A fitted model's guesses for known or invented materials

When amorphous S0.37Ge0.34In0.15Al0.14 is calculated with ML-r2SCAN+rVV10 (remark: a learned potential made the glass), the Young's modulus is 54 GPa.

When HoSnGe (I4_1/amd, no. 141) is calculated with ML-r2SCAN (remark: 4f levels left out), the estimated band gap is 0.00 eV.

When cubic AgCl(111) grown on monoclinic HfZrO4(001) [ferroelectric hafnia (100)] is calculated with ML-r2SCAN+rVV10 (remark: this method failed a lab check), the work of separation is 0.80 J/m².

We ran ML-r2SCAN+rVV10 with HSE06 band edges on cubic BaSnO3(110) covered by 4H-CdBr2(0001) [4H polytype] and found that its valence offset (film less substrate) is -0.31 eV.

When a lithium atom occupying a cadmium lattice site in Mg5CdS6 (C2/m, no. 12) (at the chemical potential limit most favorable to the defect) is calculated with ML-r2SCAN with HSE06 band edges (remark: further charges may be stable), the formation energy with Fermi level in mid gap is -0.66 eV.

When La6Al2SiS14 (P3, no. 143) is calculated with ML-HSE06, the estimated band gap is 3.01 eV.

We ran ML-HSE06 on KBrCl3 (P1, no. 1) and found that its estimated band gap is 3.37 eV.

When the (001) MnCuAu4 surface (P4/mmm, no. 123) is calculated with ML-r2SCAN, the adsorption energy of S by r2SCAN is -0.52 eV.

When As and Mg on each other's sites in SrMgRhAs3 (Pmma) (charge: 0) is calculated with ML-r2SCAN, the energy to exchange two nearby atoms is 1.71 eV.

When amorphous Si64Te36 oxynitride with 62% N is calculated with ML-r2SCAN+rVV10 (remark: a learned potential made the glass), the density is 3.97 g/cm³.

We ran ML-r2SCAN on Al alloyed with Ru (T = 400 K) and found that its free energy of segregation to grain boundaries is -0.49 eV.

We ran an ML model of the study of adsorption in HSE06+D4 (starting from r2SCAN's structures) on the (111) AuPt2S4 surface (Fd-3m, no. 227) and found that its adsorption energy of H by HSE06+D4 is -0.68 eV.

When YHTe (P-6m2, no. 187) is calculated with ML-r2SCAN, the mean electron mass is 0.37 m_e.

We ran ML-r2SCAN on the (0001) PrNiPbH2 surface (P6_3/mmc, no. 194) and found that its adsorption energy of N by r2SCAN is -0.45 eV.

We ran ML-r2SCAN+rVV10 on KNa2YI6 (R3, no. 146) and found that its bulk modulus is 14.1 GPa.

When HfNI (R-3m, no. 166) is calculated with ML-r2SCAN and r2SCAN+rVV10, the static permittivity is 12.4.

We ran ML-r2SCAN on the crystalline NbC–a-HfSiO4 interface, with 2 interfacial O atoms per nm² (remark: a learned potential made the glass; this method failed a lab check) and found that its effective work function is 5.36 eV.

We ran ML-r2SCAN+rVV10 on tetragonal NbAs(001) grown on orthorhombic Pd3Te2(010) (remark: this method failed a lab check) and found that its work of separation is 3.33 J/m².

We ran ML-PBE0 on Ca(Br3)F (P-6m2, no. 187) and found that its electronic permittivity is 3.54.

We ran ML-HSE06 on a learned potential's paths on oxygen diffusion via vacancies in NiY2O4 (Pnma, no. 62) (ion charge: -2, path: the easiest) and found that its migration barrier is 0.63 eV.

We ran ML-DD-RSH-CAM on a strontium interstitial in Sr3Nb6O11 (P-3m1, no. 164) (remark: further charges may be stable) and found that its transition level above valence band (+1/0) is 1.60 eV.

When the (101) CaTi4Sn3O12 surface (P-1, no. 2) is calculated with ML-r2SCAN, the surface energy is 0.62 J/m2.

We ran ML-HSE06 + SOC on the GaSb/In0.3125Al0.1875Ga0.5As heterojunction, pseudomorphic on GaAs(001) (remark: this method failed a lab check) and found that its hole barrier from the first layer into the second is 1.13 eV.

We ran ML-PBEsol on the (10-2) surface of Sr3PdZn (P21/m) and found that its work function is 2.58 eV.